Ce2Hf3Th18TiO48 [Iba2], neutral Hf vacancy, Hf-rich | ML-r2SCAN | defect formation enthalpy ΔHf 15.11 eV
rhombohedral Mg3Ga2S6 [R3, rhombohedral] | ML-r²SCAN+rVV10 | predicted energy band gap 2.65 eV